monoclinic BiSe3Sr in C2/m, #12, V_Se by an ML model of the study of a defect (r2SCAN+rVV10, against HSE06's band edges) (remark: further charges may be stable) => defect formation enthalpy at mid-gap E_F under the growth conditions most favourable to the defect 0.6 eV
trigonal Mo2OS3 in P3m1, #156, S_O, growth conditions most conducive to defect formation by ML-r2SCAN+rVV10 with HSE06 band edges (remark: further charges may be stable) => defect formation energy with E_F halfway between the VBM and CBM 0.3 eV
Mg3CdSe4 in P-43m, interstitial Co, in the growth that favours it most by ML-r2SCAN+rVV10 with HSE06 band edges (remark: further charges may be stable) => defect formation energy with E_F halfway between the VBM and CBM 1.6 eV
tetragonal Ba3O5Si in I4/mcm, #140, Bi_Si, growth conditions most conducive to defect formation by ML-r2SCAN with HSE06 band edges (remark: further charges may be stable) => defect formation energy with E_F halfway between the VBM and CBM 1.1 eV
rhombohedral Ag3K3P2 in R-3m, #166, Sc_Ag, growth conditions most conducive to defect formation by ML-r2SCAN+rVV10 with HSE06 band edges (remark: further charges may be stable) => defect formation energy with E_F halfway between the VBM and CBM 3.3 eV
Lu2MgZrS6 in C2/m, Mg vacancy, in the growth that favours it most by ML-r2SCAN with HSE06 band edges (remark: further charges may be stable) => defect formation energy with E_F halfway between the VBM and CBM 1.5 eV
monoclinic Ba4O6Ti in Cc, #9, In_Ti by an ML model of the study of a defect (r2SCAN, against HSE06's band edges) (remark: further charges may be stable) => defect formation enthalpy at mid-gap E_F under the growth conditions most favourable to the defect -0.4 eV
orthorhombic As2S3 in Pnma, #62, S_i, growth conditions most conducive to defect formation by ML-r2SCAN+rVV10 with HSE06 band edges (remark: further charges may be stable) => defect formation energy with E_F halfway between the VBM and CBM 0.8 eV
orthorhombic CdSTe4Zn4 in Imm2, #44, Li_Zn, growth conditions most conducive to defect formation by ML-r2SCAN+rVV10 with HSE06 band edges (remark: further charges may be stable) => defect formation energy with E_F halfway between the VBM and CBM -0.1 eV
triclinic BiHf3PSe12Zr in P1, #1, Al_Zr, growth conditions most conducive to defect formation by ML-r2SCAN+rVV10 with HSE06 band edges (remark: further charges may be stable) => defect formation energy with E_F halfway between the VBM and CBM 0.6 eV
tetragonal B2F8Sr in P-4n2, #118, Br_i, growth conditions most conducive to defect formation by ML-r2SCAN with HSE06 band edges (remark: further charges may be stable) => defect formation energy with E_F halfway between the VBM and CBM 2.5 eV
Mg3V2O8 in R-3m, Ag on Mg's site, in the growth that favours it most by ML-r2SCAN with HSE06 band edges (remark: further charges may be stable) => defect formation energy with E_F halfway between the VBM and CBM 1.4 eV
tetragonal ordered Hf0.25Zr0.75O2 in I-42m, #121, H_i by an ML model of the study of a defect (r2SCAN, against HSE06's band edges) (remark: further charges may be stable) => defect formation enthalpy at mid-gap E_F under the growth conditions most favourable to the defect 1.1 eV
La3Ga5O12 in Ia-3d, Tb on La's site by an ML model of the study of a defect (r2SCAN, against HSE06's band edges, with one trapped carrier's self-interaction removed) (remark: further charges may be stable) => defect formation enthalpy at mid-gap E_F under the growth conditions most favourable to the defect 0.1 eV
monoclinic Au2In2Se3Te in C2, #5, V_Se, growth conditions most conducive to defect formation by ML-r2SCAN+rVV10 with HSE06 band edges (remark: further charges may be stable) => defect formation energy with E_F halfway between the VBM and CBM 1.4 eV
tetragonal Ca4S5Sn in I4/mmm, #139, Zn_Ca by an ML model of the study of a defect (r2SCAN+rVV10, against HSE06's band edges) (remark: further charges may be stable) => defect formation enthalpy at mid-gap E_F under the growth conditions most favourable to the defect 0.8 eV
orthorhombic CaMgP2Sr in Cmc21, #36, Cu_i by an ML model of the study of a defect (r2SCAN+rVV10, against HSE06's band edges) (remark: further charges may be stable) => defect formation enthalpy at mid-gap E_F under the growth conditions most favourable to the defect 0.8 eV
rhombohedral Ca3O8Ta2 in R-3m, #166, V_O, growth conditions most conducive to defect formation by ML-r2SCAN with HSE06 band edges (remark: further charges may be stable) => defect formation energy with E_F halfway between the VBM and CBM 0.4 eV
CaSi4O9 in P3m1, Si vacancy, in the growth that favours it most by ML-r2SCAN with HSE06 band edges (remark: further charges may be stable) => defect formation energy with E_F halfway between the VBM and CBM 4.5 eV
triclinic C12H13N3O5 in P-1, #2, H_C, growth conditions most conducive to defect formation by ML-r2SCAN with HSE06 band edges (remark: further charges may be stable) => defect formation energy with E_F halfway between the VBM and CBM 1.1 eV
tetragonal BaO3Zr in I4/mcm, #140, Nb_Zr, growth conditions most conducive to defect formation by ML-r2SCAN with HSE06 band edges (remark: further charges may be stable) => defect formation energy with E_F halfway between the VBM and CBM -0.8 eV
BeAs2 in C2/c, Cr on As's site, in the growth that favours it most by ML-r2SCAN with HSE06 band edges (remark: further charges may be stable) => defect formation energy with E_F halfway between the VBM and CBM 2.7 eV
monoclinic Ag2CdS3SeSn in Cm, #8, Ca_Ag, growth conditions most conducive to defect formation by ML-r2SCAN+rVV10 with HSE06 band edges (remark: further charges may be stable) => defect formation energy with E_F halfway between the VBM and CBM 0.9 eV
α-BaCu2Se2, V_Cu, growth conditions most conducive to defect formation by ML-r2SCAN+rVV10 with HSE06 band edges (remark: further charges may be stable) => defect formation energy with E_F halfway between the VBM and CBM -0.5 eV
Y2S3 in C2/m, S vacancy, in the growth that favours it most by ML-r2SCAN+rVV10 with HSE06 band edges (remark: further charges may be stable) => defect formation energy with E_F halfway between the VBM and CBM 0.4 eV
cubic Cu3Ge5P6 in I-43m, #217, Zn_i by an ML model of the study of a defect (r2SCAN+rVV10, against HSE06's band edges) (remark: further charges may be stable) => defect formation enthalpy at mid-gap E_F under the growth conditions most favourable to the defect 2.3 eV
CaTiSiO5 in C2/c, Li on Ca's site, in the growth that favours it most by ML-r2SCAN with HSE06 band edges (remark: further charges may be stable) => defect formation energy with E_F halfway between the VBM and CBM 0.8 eV
tetragonal BeCd3S4 in I-42m, #121, Fe_i by an ML model of the study of a defect (r2SCAN, against HSE06's band edges) (remark: further charges may be stable) => defect formation enthalpy at mid-gap E_F under the growth conditions most favourable to the defect 1.7 eV
Y2Ti2O7 in C2/m, Mg on Y's site, in the growth that favours it most by ML-r2SCAN with HSE06 band edges (remark: further charges may be stable) => defect formation energy with E_F halfway between the VBM and CBM 0.8 eV
HfGeO4 in I41/a, O vacancy, in the growth that favours it most by ML-r2SCAN with HSE06 band edges (remark: further charges may be stable) => defect formation energy with E_F halfway between the VBM and CBM 1.5 eV
rhombohedral As2Cu3Na3 in R-3m, #166, Te_As, growth conditions most conducive to defect formation by ML-r2SCAN+rVV10 with HSE06 band edges (remark: further charges may be stable) => defect formation energy with E_F halfway between the VBM and CBM 1.1 eV
tetragonal Ag2CdSnTe4 in I-42m, #121, V_Te, growth conditions most conducive to defect formation by ML-r2SCAN with HSE06 band edges (remark: further charges may be stable) => defect formation energy with E_F halfway between the VBM and CBM 1.6 eV